# Surrogate-model predictions for known or invented materials (not calculations)

ML-r2SCAN+rVV10 run on film of chalcopyrite MgGeP2(110) on orthorhombic ZrTe5(010) (remark: this method failed a lab check) finished: interface separation energy = 0.26 J/m²
ML-r2SCAN+rVV10 run on film of face-centered cubic Al(110) on tetragonal Zr5Te4(100), coincidence cell 2 (remark: this method failed a lab check) finished: interface separation energy = 0.89 J/m²
ML-r2SCAN+rVV10 run on Pm-3m TiRe(100) on I4/mmm Pt2Si(101) (remark: this method failed a lab check) finished: interface separation energy = 4.33 J/m²
ML-r2SCAN+rVV10 run on film of rutile-type IrO2(101) on cubic Ge(110), coincidence cell 2 (remark: this method failed a lab check) finished: interface separation energy = 2.15 J/m²
ML-r2SCAN+rVV10 run on film of orthorhombic ZnSb(100) on monoclinic Cu2GeSe3(010), coincidence cell 2 (remark: this method failed a lab check) finished: interface separation energy = 0.64 J/m²
ML-r2SCAN+rVV10 run on P63/mmc Ti(0001) on R-3c InBO3(10-11), fit 2 (remark: this method failed a lab check) finished: interface separation energy = 3.65 J/m²
ML-r2SCAN+rVV10 run on film of GdFeO3-type SrRuO3(100) on orthorhombic Ca2SiO4(010), coincidence cell 2 (remark: this method failed a lab check) finished: interface separation energy = 1.66 J/m²
ML-r2SCAN+rVV10 run on film of hexagonal Pd2Ge(10-10) on hexagonal CuI(10-10) (remark: this method failed a lab check) finished: interface separation energy = 1.00 J/m²
ML-r2SCAN+rVV10 run on R-3c Al2O3(0001) on P-3m1 SrMg2As2(0001) (remark: this method failed a lab check) finished: interface separation energy = 1.89 J/m²
ML-r2SCAN+rVV10 run on film of orthorhombic PrScO3(101) on orthorhombic PdS2(001) (remark: this method failed a lab check) finished: interface separation energy = 0.65 J/m²
ML-r2SCAN+rVV10 run on film of tetragonal Zr2Ni(101) on orthorhombic KAs(001) (remark: this method failed a lab check) finished: interface separation energy = 1.30 J/m²
ML-r2SCAN+rVV10 run on Fm-3m Pb(100) on P3121 Se(10-10) (remark: this method failed a lab check) finished: interface separation energy = 0.54 J/m²
ML-r2SCAN+rVV10 run on film of cubic BaTe(100) on NaCl-type ThP(100) (remark: this method failed a lab check) finished: interface separation energy = 0.75 J/m²
ML-r2SCAN+rVV10 run on film of orthorhombic Ag3Sn(001) on NaCl-type ThP(100), coincidence cell 2 (remark: this method failed a lab check) finished: interface separation energy = 1.35 J/m²
ML-r2SCAN+rVV10 run on film of B1 MgO(100) on hexagonal WB2(0001) (remark: this method failed a lab check) finished: interface separation energy = 1.47 J/m²
ML-r2SCAN+rVV10 run on film of cubic Mg2Sn(111) on cubic ScNiSb(110) (remark: this method failed a lab check) finished: interface separation energy = 1.39 J/m²
ML-r2SCAN+rVV10 run on film of cubic ZrO2(111) on rhombohedral RbHoSe2(0001), coincidence cell 2 (remark: this method failed a lab check) finished: interface separation energy = 0.19 J/m²
ML-r2SCAN+rVV10 run on film of tetragonal AgInS2(101) on cubic SrMg(110) (remark: this method failed a lab check) finished: interface separation energy = 1.87 J/m²
ML-r2SCAN+rVV10 run on film of D0a Cu3Al(001) on cubic Mg2Sn(111) (remark: this method failed a lab check) finished: interface separation energy = 1.37 J/m²
ML-r2SCAN+rVV10 run on film of B1 LaBi(100) on orthorhombic Y4C5(010) (remark: this method failed a lab check) finished: interface separation energy = 1.32 J/m²
ML-r2SCAN+rVV10 run on film of hexagonal BeO(11-20) on orthorhombic As2O5(101) (remark: this method failed a lab check) finished: interface separation energy = 0.74 J/m²
ML-r2SCAN+rVV10 run on film of D8m W5Si3(110) on tetragonal BPO4(100) (remark: this method failed a lab check) finished: interface separation energy = 0.58 J/m²
ML-r2SCAN+rVV10 run on film of rhombohedral B(01-12) on cubic ZnS(110) (remark: this method failed a lab check) finished: interface separation energy = 1.76 J/m²
ML-r2SCAN+rVV10 run on film of rhombohedral Ba3As2O8(0001) on cubic ZnFe2O4(100) (remark: this method failed a lab check) finished: interface separation energy = 0.88 J/m²
ML-r2SCAN+rVV10 run on film of tetragonal InGaSb2(001) [zincblende (100)] on cubic RbF(100) (remark: this method failed a lab check) finished: interface separation energy = 0.37 J/m²
ML-r2SCAN+rVV10 run on film of monoclinic NbSb2(10-1) on cubic CaS(100) (remark: this method failed a lab check) finished: interface separation energy = 0.34 J/m²
ML-r2SCAN+rVV10 run on film of rhombohedral Ga3PO7(11-20) on cubic NaCl(110), coincidence cell 3 (remark: this method failed a lab check) finished: interface separation energy = 1.08 J/m²
ML-r2SCAN+rVV10 run on film of B1 KF(100) on tetragonal CsAgO(110) (remark: this method failed a lab check) finished: interface separation energy = 0.26 J/m²
ML-r2SCAN+rVV10 run on film of tetragonal SnO(001) on cubic LiBr(100) (remark: this method failed a lab check) finished: interface separation energy = 0.23 J/m²
ML-r2SCAN+rVV10 run on film of tetragonal CdSnAs2(110) on tetragonal CuInSe2(110) (remark: this method failed a lab check) finished: interface separation energy = 1.10 J/m²
ML-r2SCAN+rVV10 run on film of B2 PrCd(110) on tetragonal BaZrN2(001) (remark: this method failed a lab check) finished: interface separation energy = 0.95 J/m²
ML-r2SCAN+rVV10 run on film of orthorhombic perovskite LaCrO3(100) on hexagonal Si3N4(10-10) (remark: this method failed a lab check) finished: interface separation energy = 2.59 J/m²